Surrogate-model predictions

Compound, Functional, Remark, Work of separation (WoS) [J m⁻²]
cubic NiMnSb(100) grown on TaN(11-20) [P-62m], ML-estimated r²SCAN+rVV10, -, 2.6
B2 HoRh(100) grown on cubic SrCl2(110), ML-estimated r²SCAN+rVV10, this method failed a lab check: work of separation, 0.8